These calculated values have been blurred a little, so none is exact.

Next is Si incorporated on Ga or In sites at the In<sub>0.25</sub>Ga<sub>0.75</sub>As/GaAs(001) heterojunction interface (1.56×10¹⁴ atoms/cm²), where approximate DFT (r2SCAN) puts the energy for Ga-site substitution in the second In<sub>0.25</sub>Ga<sub>0.75</sub>As atomic layer with respect to the main interfacial site at 0.00 eV.
According to approximate DFT (r2SCAN), the relative energy (Ge site in bulk-like Si<sub>0.75</sub>Ge<sub>0.25</sub> vs. main interface site) for lead occupying Ge or Si lattice sites at the interface of Si<sub>0.75</sub>Ge<sub>0.25</sub> on (110)-oriented silicon (1.19×10¹⁴ atoms/cm²) (remark: the alloy is an ordered stand-in) equals about 0.09 eV.
In approximate DFT (r2SCAN), the energy change on moving the impurity from the main interface site to a substitutional site in the first silicon atomic layer associated with magnesium occupying Ge or Si lattice sites at the interface of Si<sub>0.5</sub>Ge<sub>0.5</sub> on (111)-oriented silicon (1.95×10¹⁴ atoms/cm²) (remark: the alloy is an ordered stand-in) is about 0.35 eV.
We report the approximate DFT (r2SCAN) relative energy when substituting for Ga in the first GaN atomic layer (main interface site = 0) for Fe in place of Al or Ga at the interface of AlN on GaN(0001) (2.85×10¹⁴ per cm²) as about 0.04 eV.
Method: approximate DFT (r2SCAN); property: relative energy (Al site in bulk-like In<sub>0.5</sub>Al<sub>0.5</sub>P vs. main interface site); structure: an interfacial Sc impurity occupying the Al, Ga or In site in the In<sub>0.5</sub>Al<sub>0.5</sub>P-on-In<sub>0.5</sub>Ga<sub>0.5</sub>P(001) heterostructure (1.55×10¹⁴ atoms/cm²); value: about 0.10 eV.
For sulfur replacing germanium or silicon at the interface of Si<sub>0.5</sub>Ge<sub>0.5</sub> grown on (001)-oriented germanium (1.55×10¹⁴ atoms/cm²) (remark: the alloy is an ordered stand-in), approximate DFT (r2SCAN) gives the ΔE vs. main interface site (Ge site, Ge interior) as about 0.20 eV.
The predicted relative energy (Si site in the 2nd Si atomic layer vs. main interface site) for Br_i at the Ge/Si(111) heterointerface (1.95×10¹⁴ atoms/cm²) (remark: another sort of site lies lower), using approximate DFT (r2SCAN), is -0.78 eV.
Using approximate DFT (r2SCAN), we find that the energy for Ge-site substitution in the second Si<sub>0.5</sub>Ge<sub>0.5</sub> atomic layer with respect to the main interfacial site for Zn in place of Ge or Si at the interface of Si0.5Ge0.5 on Si(001) (1.69×10¹⁴ per cm²) (remark: the alloy is an ordered stand-in) is about 0.1 eV.
The approximate DFT (r2SCAN) relative energy (Si site in the 2nd Si atomic layer vs. main interface site) for selenium occupying Ge or Si lattice sites at the interface of Si<sub>0.75</sub>Ge<sub>0.25</sub> on (110)-oriented silicon (1.19×10¹⁴ atoms/cm²) (remark: the alloy is an ordered stand-in) is 0.12 eV.
Within the approximate DFT (r2SCAN) approximation, the impurity energy on the gallium sublattice in the fifth atomic plane of GaN, referenced to the principal interfacial site for Cd incorporated on Ga or In sites at the In<sub>0.25</sub>Ga<sub>0.75</sub>N/GaN(0001) heterojunction interface (2.85×10¹⁴ atoms/cm²) (remark: a nearly equal site gives another shift) takes the value 0.21 eV.
Next is Ge on (110) Si with C substitution for either Ge or Si at the interface (1.59×10¹⁴ atoms/cm²), where approximate DFT (r2SCAN) puts the ΔE vs. main interface site (Ge site, Ge interior) at 0.29 eV.
[approximate DFT (r2SCAN)] The relative energy when substituting for As in the first In<sub>0.5</sub>Ga<sub>0.5</sub>As atomic layer (main interface site = 0) for O incorporated on As or P sites at the In<sub>0.5</sub>Ga<sub>0.5</sub>As/InP(001) heterojunction interface (1.43×10¹⁴ atoms/cm²) is about 0.15 eV.
According to approximate DFT (r2SCAN), the energy change on moving the dopant from the main interface site to the N site in the sixth atomic layer on the GaN side for the As-on-N substitutional defect at the interface of Al<sub>0.25</sub>Ga<sub>0.75</sub>N on (0001)-oriented GaN (2.85×10¹⁴ atoms/cm²) equals 0.02 eV.
The relative energy (In site in bulk-like InP vs. main interface site) for B incorporated on Al or In sites at the In<sub>0.5</sub>Al<sub>0.5</sub>As/InP(001) heterojunction interface (1.43×10¹⁴ atoms/cm²), according to approximate DFT (r2SCAN), is 0.06 eV.
In this work, the relative energy (In site in bulk-like In<sub>0.5</sub>Al<sub>0.5</sub>As vs. main interface site) for an interfacial Sn impurity occupying the Al, Ga or In site in the In<sub>0.5</sub>Al<sub>0.5</sub>As-on-In<sub>0.5</sub>Ga<sub>0.5</sub>As(001) heterostructure (1.44×10¹⁴ atoms/cm²) at the approximate DFT (r2SCAN) level is about 0.11 eV.
